# Values estimated by a neural network for known or invented materials (not simulated directly)

SnCuLa3S7 (P63, #173), Cu/Sn site exchange, charge: 0 / ML-r2SCAN / formation energy of a pair of neighbouring anti-site defects: 2.71 eV
Pd21Pb2P6 (Fm-3m), Pb and Pd on each other's sites, charge: 0 / ML-r2SCAN / formation energy of a pair of neighbouring anti-site defects: 1.58 eV
ZnSiP2 (I-42d), Zn and Si on each other's sites, charge: 0 / ML-r2SCAN / formation energy of a pair of neighbouring anti-site defects: 1.24 eV
FeMnMg13La3 (Pnma, #62), La/Mn site exchange, charge: 0 / ML-r2SCAN / formation energy of a pair of neighbouring anti-site defects: 1.21 eV
BeGeN2 (Pna21), Ge and Be on each other's sites, charge: 0 / ML-r2SCAN / formation energy of a pair of neighbouring anti-site defects: 2.27 eV
OsZrCa2 (Fm-3m, #225), Os/Zr site exchange, charge: 0 / ML-r2SCAN / formation energy of a pair of neighbouring anti-site defects: 2.02 eV
Y2BaTe4 (Cmcm, #63), Te/Ba site exchange, charge: 0 / ML-r²SCAN+rVV10 / formation energy of a pair of neighbouring anti-site defects: 3.98 eV
tetragonal Ni2BaP4, Ba/Ni site exchange, charge: 0 / ML-r2SCAN / formation energy of a pair of neighbouring anti-site defects: 5.54 eV
SnSeS (P21/c, #14), S/Se site exchange, charge: 0 / ML-r²SCAN+rVV10 / formation energy of a pair of neighbouring anti-site defects: 0.02 eV
Pt2Zr4C (Fd-3m, #227), Pt/Zr site exchange, charge: 0 / ML-r2SCAN / formation energy of a pair of neighbouring anti-site defects: 2.45 eV
PtTi3C (Pm, #6), C/Ti site exchange, charge: 0 / ML-r2SCAN / formation energy of a pair of neighbouring anti-site defects: 8.95 eV
Ba9Na3Li4Si3TeS10 (Pban), S and Na on each other's sites, charge: 0 / ML-r²SCAN+rVV10 / formation energy of a pair of neighbouring anti-site defects: 3.30 eV
GaLaO3 (Pc, #7), Ga/La site exchange, charge: 0 / ML-r2SCAN / formation energy of a pair of neighbouring anti-site defects: 3.91 eV
HgMg2O3 (Fdd2, #43), Hg/Mg site exchange, charge: 0 / ML-r2SCAN / formation energy of a pair of neighbouring anti-site defects: 0.49 eV
VGaO4 (Cmcm, #63), Ga/V site exchange, charge: 0 / ML-r2SCAN / formation energy of a pair of neighbouring anti-site defects: 2.85 eV
FeMn2V3 (Pm, #6), Mn/Fe site exchange, charge: 0 / ML-r2SCAN / formation energy of a pair of neighbouring anti-site defects: -0.11 eV
Zn12Ru10Pt5Rh9 (P4/mmm), Zn and Rh on each other's sites, charge: 0 / ML-r2SCAN / formation energy of a pair of neighbouring anti-site defects: -0.10 eV
Ta7Si (P4/mmm), Ta and Si on each other's sites, charge: 0 / ML-r2SCAN / formation energy of a pair of neighbouring anti-site defects: 0.07 eV
Zr10MgY7As14P4 (R-3m, #166), Y/Zr site exchange, charge: 0 / ML-r2SCAN / formation energy of a pair of neighbouring anti-site defects: -0.05 eV
GaAgEu (Pnma, #62), Ag/Ga site exchange, charge: 0 / ML-r2SCAN / formation energy of a pair of neighbouring anti-site defects: 0.15 eV
Mn2O3 (Pa-3, #205), O/Mn site exchange, charge: 0 / ML-r²SCAN+U / formation energy of a pair of neighbouring anti-site defects: 7.59 eV
SnCu6Zn6Ti2Sc2 (P4/mbm, #127), Sn/Sc site exchange, charge: 0 / ML-r2SCAN / formation energy of a pair of neighbouring anti-site defects: 1.29 eV
Gd2H4S (R-3m), H and S on each other's sites, charge: 0 / ML-r²SCAN+rVV10 / formation energy of a pair of neighbouring anti-site defects: 3.56 eV
Ti2Au6Sc (Pnma), Sc and Ti on each other's sites, charge: 0 / ML-r2SCAN / formation energy of a pair of neighbouring anti-site defects: 0.07 eV